Estimated by a model fitted to DFT

{"formula": "α-aluminum(III) oxide", "case": "Fe-on-Al substitution neighboring a C interstitial (Fe_Al–C_i)", "xc": "estimated HSE06 hybrid DFT", "remark": "shallow levels aren't counted", "transition level ε(1+/0) measured from the VBM [eV]": 3.5}